Estimates, from a fitted model

# ML-estimated enthalpy of formation [eV/at.]; ML-estimated volume per atom [Å³]
ScBr3: -2.0 30
CsSn2 [No. 227]: -0.30 40
V8Ni: -0.09 13.5
CrBr: -0.68 23
NbCl3: -1.5 23
SrCe0.95Pr0.05O2.975: -3.5 15.7
La3H8: -0.63 11.8
CaKPO4: -3.0 13.6
SrHf2 [No. 139]: 0.05 30
GdNi2Pt2F15: -2.2 13.1
Eu7Te2Br3O7: -2.9 21
Ce3Ir4: -0.78 21
Rb2TiF6: -3.4 16.4
CeP3: -1.0 20
Li0.98K0.02FeO2: -2.0 9.2
Nb3N8 [No. 176]: -0.43 11.3